Sr$_3$P$_2$ in No. 206
functional: ML-r²SCAN
universal anisotropy index A^U: 0.37